Formula & Space group & Functional & Remark & Top optical phonon [cm⁻¹] \\
\hline
triclinic BiMnO(AsO$_4$) & P$\bar{1}$ & ML-r2SCAN+U & without LO-TO splitting & 836 \\